Rough figures, taken from calculations and perturbed at random

crystal, space group, system, method, remark, result
α-quartz SiO2, -, Sn on Si's site next to interstitial O, approximate HSE06, the host may rearrange around Sn_Si–O_i(-1), "0/-1 level, VBM-referenced 3.26 eV"
bixbyite In2O3, -, Ti on In's site next to Zn on In's site, approximate HSE06, -, charge-neutral pair binding energy 2.11 eV
AlN, P63mc, "cobalt migration by the interstitial mechanism, wurtzite, charge +1, unpaired electrons: 2", approximate HSE06, -, energy barrier for diffusion (excluding formation) (within the (0 0 1) plane) 1.4 eV
4H-SiC, -, nearest-neighbour configuration of C at a site normally held by Si and a single Ga atom replacing Si, approximate HSE06, -, binding energy (attraction positive) for C_Si(0) + Ga_Si(0) → C_Si–Ga_Si(0) 0.47 eV